Compound	Functional	Remark	Work of separation [J/m²]
film of TiSi2(010) [Cmcm] on cubic BaSiO3(110)	ML-r2SCAN+rVV10	this method failed a lab check	1.62
film of chalcopyrite-type CuPN2(101) on hexagonal BeO(11-20)	ML-r2SCAN+rVV10	this method failed a lab check	0.84
film of tetragonal Ba2Nb5O9(001) on cubic YNiBi(110)	ML-r2SCAN+rVV10	this method failed a lab check	1.25
film of tetragonal CaHCl(001) on fcc Cu(100), fit 3	ML-r2SCAN+rVV10	this method failed a lab check	0.59
Cmcm ScGe2(021) on P2/c Lu2WO6(001)	ML-r2SCAN+rVV10	this method failed a lab check	1.46
film of orthorhombic SrZrO3(101) on tetragonal MnO2(100)	ML-r2SCAN+rVV10	this method failed a lab check	1.61
film of cubic YP(100) on rhombohedral Ba2PCl(01-12), fit 2	ML-r2SCAN+rVV10	this method failed a lab check	0.55
film of face-centered cubic Ag(111) on tetragonal ZrAl3(001)	ML-r2SCAN+rVV10	this method failed a lab check	2.50
film of trigonal MgI2(0001) on chalcopyrite MgGeAs2(100)	ML-r2SCAN+rVV10	this method failed a lab check	0.20
P63/mcm Nb5N6(10-12) on Fm-3m RbH(100)	ML-r2SCAN+rVV10	this method failed a lab check	1.15
film of anti-ThCr2Si2-type La2BiO2(101) on cuprite Cu2O(110)	ML-r2SCAN+rVV10	this method failed a lab check	1.75
film of hexagonal V2AlC(0001) on hexagonal AlN(10-10), fit 2	ML-r2SCAN+rVV10	this method failed a lab check	3.10
C2/c Li3TaO4(001) on P63/mmc SrCuAs(0001)	ML-r2SCAN+rVV10	this method failed a lab check	0.74
film of orthorhombic AlGaN2(010) [wurtzite (10-10)] on monoclinic In2Ge2O7(010)	ML-r2SCAN+rVV10	this method failed a lab check	2.12
P-3m1 Mg3Nb6O11(0001) on Fd-3m Si(100)	ML-r2SCAN+rVV10	this method failed a lab check	1.69
film of orthorhombic SiSe2(010) on rhombohedral NaTlO2(10-14)	ML-r2SCAN+rVV10	this method failed a lab check	0.25
film of tetragonal TlAlF4(001) on orthorhombic AlGaN2(100) [wurtzite (11-20)]	ML-r2SCAN+rVV10	this method failed a lab check	0.54
film of hexagonal Hf(0001) on cubic GaAs(110)	ML-r2SCAN+rVV10	this method failed a lab check	2.62
I4/mmm In(001) on Fm-3m Pt(100)	ML-r2SCAN+rVV10	this method failed a lab check	3.79
Pm-3n V3Sb(100) on Pnma Ni2Si(100)	ML-r2SCAN+rVV10	this method failed a lab check	4.37
Cmcm ZrSi2(010) on I-42m Cu2ZnSiTe4(001)	ML-r2SCAN+rVV10	this method failed a lab check	1.66
film of hexagonal Li3As(0001) on hexagonal SrPd5(10-10), fit 3	ML-r2SCAN+rVV10	this method failed a lab check	2.12
film of cubic FeNi3(110) on orthorhombic AuSn4(001)	ML-r2SCAN+rVV10	this method failed a lab check	2.94
film of rutile RuO2(110) on defect chalcopyrite ZnAl2Se4(100)	ML-r2SCAN+rVV10	this method failed a lab check	0.78